A machine-learned model estimated all of the following values to approximate the stated functional; they are not calculations or measurements. Some random noise has been added.

The estimated HSE06 result for the pair binding energy (neutral charge states, negative if unbound) of the nearest-neighbour pair of the N interstitial and an interstitial Sc atom in SnO2 is 3.4 eV.
In this work, the defect-defect binding energy for monolayer WSe2 with an extra Pt atom on the monolayer sitting right next to an added Fe atom on top of the layer (remark: all defects neutral) at the estimated HSE06 level is about 2.35 eV.
According to estimated HSE06, the neutral-pair binding energy for the 1NN complex of one Te atom in place of a host O atom with an extra F atom between lattice sites in ZnO equals -0.11 eV.
For the neutral complex binding energy for HfO2 (Pca21) containing one Ni atom in place of a host Hf atom and one C atom in an interstitial position as nearest neighbours, the estimated HSE06 value is 3.73 eV.
The short answer is that the estimated HSE06 defect-defect binding energy for an adsorbed N atom adjacent to an added Cu atom on top of the layer in monolayer WS2 (remark: all defects neutral) is 1.6 eV.
Result for the 1NN complex of one Ba atom in place of a host Ga atom with a single Mg atom replacing In in InGaZnO4, estimated HSE06 level, neutral binding energy (referenced to the two isolated neutral defects, positive if pairing is favoured): 0.36 eV.
With the estimated HSE06 functional, the neutral complex binding energy for the nearest-neighbour configuration of one Li atom in place of a host Hf atom and As at a site normally held by O in polar orthorhombic HfO2 works out to 5.2 eV.
